# Approximate values from a learned model (not calculations)

At the ML-r2SCAN meta-GGA level, amorphous Mg65Si35 oxynitride with 36% N (remark: a learned potential made the glass) shows an energy of formation (E_form) of -2.20 eV atom⁻¹.

According to ML-r2SCAN meta-GGA, amorphous Si0.5Al0.26Y0.24O1.006N0.496 (remark: a learned potential made the glass) has an energy of formation (E_form) of -2.52 eV atom⁻¹.

According to ML-r2SCAN meta-GGA, amorphous (Ga2O3)0.95(Al2O3)0.05 (remark: a learned potential made the glass) has an energy of formation (E_form) of -2.28 eV atom⁻¹.

According to ML-r2SCAN+D3, amorphous Si12Sb16Te25Se47 (remark: a learned potential made the glass) has an energy of formation (E_form) of -0.16 eV atom⁻¹.

At the ML-r2SCAN meta-GGA level, amorphous Si54Al46 oxynitride with 17% N (remark: a learned potential made the glass) shows an energy of formation (E_form) of -2.63 eV atom⁻¹.

According to ML-r2SCAN+D3, amorphous Ge6Si13Se81 (remark: a learned potential made the glass) has an energy of formation (E_form) of -0.15 eV atom⁻¹.

According to ML-r2SCAN meta-GGA, amorphous As64Mg36 oxynitride with 21% N (remark: a learned potential made the glass) has an energy of formation (E_form) of -1.89 eV atom⁻¹.

At the ML-r2SCAN meta-GGA level, amorphous Al83As17 oxide (remark: a learned potential made the glass) shows an energy of formation (E_form) of -2.91 eV atom⁻¹.

At the ML-r2SCAN+D3 level, amorphous Ge26Sb9Se65 (remark: a learned potential made the glass) shows an energy of formation (E_form) of -0.18 eV atom⁻¹.

According to ML-r2SCAN+D3, amorphous Ga13Sb32Te30Se25 (remark: a learned potential made the glass) has an energy of formation (E_form) of -0.19 eV atom⁻¹.

According to ML-r2SCAN meta-GGA, amorphous As57Mg32Ti11 oxide (remark: a learned potential made the glass) has an energy of formation (E_form) of -2.36 eV atom⁻¹.

According to ML-r2SCAN meta-GGA, amorphous (Al2O3)0.282(SiO2)0.474(SrO)0.244 (remark: a learned potential made the glass) has an energy of formation (E_form) of -3.12 eV atom⁻¹.

According to ML-r2SCAN meta-GGA, amorphous (Al2O3)0.403(SiO2)0.561(Ta2O5)0.036 (remark: a learned potential made the glass) has an energy of formation (E_form) of -3.01 eV atom⁻¹.

According to ML-r2SCAN meta-GGA, amorphous Si0.41Sc0.33Ta0.26O1.152N0.542 (remark: a learned potential made the glass) has an energy of formation (E_form) of -2.49 eV atom⁻¹.

At the ML-r2SCAN+D3 level, amorphous Ge13As27S60 (remark: a learned potential made the glass) shows an energy of formation (E_form) of -0.15 eV atom⁻¹.

According to ML-r2SCAN meta-GGA, amorphous Al oxynitride with 32% N (remark: a learned potential made the glass) has an energy of formation (E_form) of -2.44 eV atom⁻¹.

At the ML-r2SCAN meta-GGA level, amorphous Y55Si37Al8 oxynitride with 14% N (remark: a learned potential made the glass) shows an energy of formation (E_form) of -3.16 eV atom⁻¹.

According to ML-r2SCAN meta-GGA, amorphous (SiO2)0.734(Al2O3)0.165(Y2O3)0.101 (remark: a learned potential made the glass) has an energy of formation (E_form) of -3.10 eV atom⁻¹.

At the ML-r2SCAN+D3 level, amorphous Ga3As11Se80S6 (remark: a learned potential made the glass) shows an energy of formation (E_form) of 0.02 eV atom⁻¹.

At the ML-r2SCAN+D3 level, amorphous Al12As14Se14S60 (remark: a learned potential made the glass) shows an energy of formation (E_form) of -0.23 eV atom⁻¹.

At the ML-r2SCAN meta-GGA level, amorphous La68Si32 oxide (remark: a learned potential made the glass) shows an energy of formation (E_form) of -3.47 eV atom⁻¹.

According to ML-r2SCAN+D3, amorphous Sb20Si2Se78 (remark: a learned potential made the glass) has an energy of formation (E_form) of -0.05 eV atom⁻¹.

At the ML-r2SCAN+D3 level, amorphous Si18Se57Te25 (remark: a learned potential made the glass) shows an energy of formation (E_form) of -0.17 eV atom⁻¹.

At the ML-r2SCAN meta-GGA level, amorphous Si82Y18 oxynitride with 12% N (remark: a learned potential made the glass) shows an energy of formation (E_form) of -2.79 eV atom⁻¹.

At the ML-r2SCAN meta-GGA level, amorphous (Y2O3)0.32(Al2O3)0.28(SiO2)0.32(TiO2)0.08 (remark: a learned potential made the glass) shows an energy of formation (E_form) of -3.37 eV atom⁻¹.

At the ML-r2SCAN+D3 level, amorphous Ge33Sb11Se56 (remark: a learned potential made the glass) shows an energy of formation (E_form) of -0.16 eV atom⁻¹.

At the ML-r2SCAN+D3 level, amorphous Sb10Ge5Se61Te24 (remark: a learned potential made the glass) shows an energy of formation (E_form) of -0.01 eV atom⁻¹.

At the ML-r2SCAN meta-GGA level, amorphous (SiO2)0.75(Al2O3)0.15(Y2O3)0.1 (remark: a learned potential made the glass) shows an energy of formation (E_form) of -3.10 eV atom⁻¹.

At the ML-r2SCAN+D3 level, amorphous Ge6As33Se61 (remark: a learned potential made the glass) shows an energy of formation (E_form) of -0.05 eV atom⁻¹.

According to ML-r2SCAN meta-GGA, amorphous Ti59Sb41 oxynitride with 40% N (remark: a learned potential made the glass) has an energy of formation (E_form) of -1.65 eV atom⁻¹.

According to ML-r2SCAN+D3, amorphous Ga9Si8Te38Se45 (remark: a learned potential made the glass) has an energy of formation (E_form) of -0.17 eV atom⁻¹.

At the ML-r2SCAN meta-GGA level, amorphous Si0.85Ta0.15O1.038N0.692 (remark: a learned potential made the glass) shows an energy of formation (E_form) of -2.05 eV atom⁻¹.